# Estimates from a network trained on simulations for real and hypothetical materials (not first-principles results)

With ML-HSE, we obtain for K4ZnBi2 (space group C222_1) a predicted min. direct gap of 1.1 eV.

Calculations on Mg2ReO4(SeO3) (space group P2_1) with ML-HSE yield a predicted min. direct gap of 2.6 eV.

Calculations on Cu2Ba(PO4)2 (space group C2) with ML-r2SCAN+U yield a predicted min. direct gap of 2.3 eV.

With ML-HSE, we obtain for RbHS3 (space group P2_1) a predicted min. direct gap of 3.0 eV.

With ML-HSE, we obtain for Ba3Ge4Ta6O26 (space group P-62m) a predicted min. direct gap of 4.9 eV.

Calculations on Ta2RhIrSi2 (space group Pm) with ML-r²SCAN yield a predicted min. direct gap of 1.3 eV.

With ML-r²SCAN, we obtain for Ba2Ag5BiS6 (space group C2/m) a predicted min. direct gap of 1.7 eV.

Calculations on ordered GeS0.5Se0.5 (space group Pm) with ML-HSE yield a predicted min. direct gap of 1.2 eV.

With ML-r2SCAN+rVV10, we obtain for Fr2Li2SnTe4 (space group C222) a predicted min. direct gap of 1.2 eV.

With ML-HSE, we obtain for Ag14Mn2S9 (space group P-1) a predicted min. direct gap of 1.1 eV.

Calculations on SrCN2 (space group C2/m) with ML-r2SCAN+rVV10 yield a predicted min. direct gap of 4.1 eV.

Calculations on K4PdGa12P10 (space group P6_3/mcm) with ML-HSE yield a predicted min. direct gap of 0.9 eV.

With ML-HSE, we obtain for Ag3(AsF6)F2 (space group C222) a predicted min. direct gap of 3.1 eV.

Calculations on C3H3CsN2O3As (space group P2_1/c) with ML-r2SCAN+rVV10 yield a predicted min. direct gap of 4.0 eV.

Calculations on Ba2CaMgBi2F14 (space group C2/c) with ML-r2SCAN+U yield a predicted min. direct gap of 5.7 eV.

Calculations on CuGe6O4N8H4 (space group P42/mnm) with ML-r2SCAN+rVV10 yield a predicted min. direct gap of 1.6 eV.

With ML-r2SCAN+rVV10, we obtain for Tl2LiCaCl5 (space group Cmc2_1) a predicted min. direct gap of 4.0 eV.

Calculations on Co3ScN3 (space group P6_3/mmc) with ML-r2SCANh yield a predicted min. direct gap of 0.9 eV.

Calculations on ScBiO2S (space group P2_1/m) with ML-HSE yield a predicted min. direct gap of 3.5 eV.

With ML-r²SCAN, we obtain for Be3ScN3 (space group P6_3/mmc) a predicted min. direct gap of 2.7 eV.

Calculations on KMo3Br7 (space group Cc) with ML-r2SCAN+U+rVV10 yield a predicted min. direct gap of 2.8 eV.

With ML-HSE, we obtain for Cu3Mg3(PO4)4 (space group P2_1/c) a predicted min. direct gap of 3.9 eV.

With ML-r2SCANh, we obtain for Bi12AuGa19O48 (space group P1) a predicted min. direct gap of 2.8 eV.

With ML-HSE, we obtain for LaAgTa2O7 (space group P4122) a predicted min. direct gap of 3.8 eV.